Estimates for ideal, clean interfaces

Fd-3m LaNi2(110) on Fm-3m ScB12(110) was studied in surrogate r2SCAN+rVV10, where its W_sep equals 4.23 J/m². the cubic RbBr(100)/orthorhombic P2O5(100) interface was studied in surrogate r2SCAN+rVV10, where its W_sep equals 0.16 J/m². P4/mmm FePd(101) on R-3 La4Ti3O12(0001) was studied in surrogate r2SCAN+rVV10 (remark: this method failed a lab check: work of separation), where its W_sep equals 1.02 J/m². Within surrogate r2SCAN+rVV10, the rhombohedral PdCoO2(01-12)/rhombohedral NaHF2(01-12) interface (remark: this method failed a lab check: work of separation) is found to have a W_sep of 0.59 J/m². Within surrogate r2SCAN+rVV10, the hexagonal Nb5N6(0001)/rhombohedral Bi2Te2Se(0001) interface (remark: this method failed a lab check: work of separation) is found to have a W_sep of 1.47 J/m². Within surrogate r2SCAN+rVV10, the tetragonal HfSiS(001)/cubic YPd3(111) interface is found to have a W_sep of 1.39 J/m². Within surrogate r2SCAN+rVV10, the hexagonal MgB2(10-10)/rhombohedral NaInSe2(11-20) interface (remark: this method failed a lab check: work of separation) is found to have a W_sep of 1.31 J/m². Within surrogate r2SCAN+rVV10, the body-centered tetragonal In(001)/orthorhombic Ir2Si(001) interface is found to have a W_sep of 2.59 J/m². the tetragonal FeNi(001)/α-Ti2Se(100) interface was studied in surrogate r2SCAN+rVV10, where its W_sep equals 3.79 J/m². the fluorite-type NiSi2(111)/orthorhombic Ta5B6(010) interface was studied in surrogate r2SCAN+rVV10, where its W_sep equals 3.36 J/m². the NaCl-type LaBi(100)/cubic LaRh2(111) interface was studied in surrogate r2SCAN+rVV10, where its W_sep equals 1.62 J/m². the cubic LaH2(111)/α-GaGeTe(0001) interface was studied in surrogate r2SCAN+rVV10 (remark: this method failed a lab check: work of separation), where its W_sep equals 0.96 J/m².